{"compound": "melt-quenched amorphous Se-Te-As (26 at.% Te and 12 at.% As, balance Se)", "method": "ML-r2SCAN+rVV10", "remark": "a learned potential made the glass", "Young's modulus [GPa]": 15.1}
{"compound": "PdPtAg2", "space_group": "P63/mmc", "method": "ML-r²SCAN", "shear modulus G [GPa]": 47.7}